Learned estimates of DFT results for materials that may not exist (not calculations)

With ML-r²SCAN, we obtain for a-HfO₂ with a largely disordered Ta₃Be overlayer (remark: a learned potential made the glass; this method failed a lab check) an effective gate work function φm,eff of 3.72 eV.
With ML-r2SCAN+rVV10 with HSE06 band edges, we obtain for monoclinic Y₂Si₂O₇ (010)/hexagonal GaN (112̄0) a barrier height for holes going from Y₂Si₂O₇ to GaN of -1.69 eV.
With ML-r2SCAN+rVV10, we obtain for TeO₂ (101) covered by Bi (0001) (remark: this method failed a lab check) a work of separation W_sep of 0.28 J/m2.
Calculations on LiTaIrAl in F4̄3m, #216 with ML-r2SCAN, quasi-harmonic to first order yield a r²SCAN orientation-averaged coefficient of linear thermal expansion at 300 K of 6.7 ×10⁻⁶ K⁻¹.
Calculations on Li₄₀P₃C₂₆NO₁₀ in R3̄, #148 with ML-HSE06 yield a predicted electronic band gap of 1.26 eV.
Calculations on a-W₄₅Al₂₈Cr₂₇ with ML-r²SCAN (remark: a learned potential made the glass; the modulus is about 15% above a fully relaxed glass's) yield a Young's modulus of elasticity of 170 GPa.
Calculations on Cu3Au(111) on MgSiN2(010) (β-NaFeO2 structure) with ML-r2SCAN+rVV10 (remark: this method failed a lab check) yield a work of separation W_sep of 1.48 J/m2.
Calculations on melt-quenched amorphous 29Ga₂O₃·56.8SnO₂·14.2CaO with ML-r2SCAN+rVV10 (remark: a learned potential made the glass) yield a Young's modulus of elasticity of 121 GPa.
With ML-r²SCAN, we obtain for CuCd₂YSe₄ in I4̄2m, #121 an ε_elec from r2SCAN of 6.74.
Calculations on a phosphorus substitutional on sulfur in CaZnOS in P6₃mc, #186 with an ML model of the study of a defect (r2SCAN, against HSE06's band edges) (remark: further charges may be stable) yield a ΔEf of the defect at midgap under optimal growth conditions for its formation of 1.10 eV.
With ML-r2SCAN with HSE06's shift, we obtain for melt-quenched amorphous Ge₂₅As₅Sb₄₀Se₃₀ (remark: a learned potential made the glass; this method failed a lab check) a predicted Eg (Tauc) of 0.43 eV.
With ML-r2SCAN with HSE06 band edges, we obtain for a lithium substitutional on magnesium in Ca₂Mg₄TiGe₂O₁₂ in Cmc2₁, #36 (remark: further charges may be stable) an acceptor ionization energy (0/-) of 1.43 eV.